Estimates for ideal, clean interfaces

Crystal	Method	Work of separation per unit area [J/m2]
hexagonal ZrB₂(101̄1) grown on B2 TmTl(111)	ML-estimated r²SCAN+rVV10	2.52
hexagonal Sc₂O₂S(0001) grown on orthorhombic LaYO₃(100)	ML-estimated r²SCAN+rVV10	1.3